Estimates, from a fitted model

For each compound: ML-estimated refractive index; ML-estimated highest optical mode frequency [THz]
Al2Si6Cu3O18 | 1.64 35
Rb3HO2 | 1.62 51
BaMg0.97Fe0.03SiO4 | 1.66 30
B1 F1 K1 Se1 | 1.81 38
K1 O8 S2 Sc1 | 1.59 37
O12 Rb2 S3 Zn2 | 1.57 38
C1 Cu1 O5 Te1 | 1.92 43
As4 Br3 Li13 N10 | 1.96 27
Cd2 O4 Se1 | 1.90 23
Na2Zn2S3O12 | 1.60 38
C1 Li3 Mn1 O7 P1 | 1.59 46
rhombohedral O2 Rb1 Tl1 (space group R-3m) | 2.21 13
NH4Cd0.5Hg0.5Cl3 | 1.72 65
K6AsS5I | 1.83 12
Cs1 H2 O9 S2 Y1 | 1.56 62
Fe1 H12 O14 S2 Tl2 | 1.62 93
Rb2NaLaCl6 | 1.57 7.8
BrC | 1.92 40
Br6 H8 N2 Te1 | 1.99 69
Ba3 N2 | 2.97 13
SrIr0.3Si0.7O3 | 1.85 30
O7 Rb2 Sr1 V2 | 1.74 28
Na3AsSe4 | 2.32 8.6
K6ZnBIr3F23 | 1.51 24
Cl14 Cs3 H12 N3 Zn4 | 1.59 61
rhombohedral O6 Sn1 Sr1 Tl2 (space group R-3) | 2.21 19
Na2SrS2O8 | 1.55 36
O4 Os1 Si1 | 2.60 29
Be4 Li1 O7 Sb1 | 1.77 29
H8SeCl6N2 | 1.76 74
KEr4B3O11 | 1.79 39
triclinic Br4 Co1 Ga2 Nb4 (space group P-1) | 2.86 11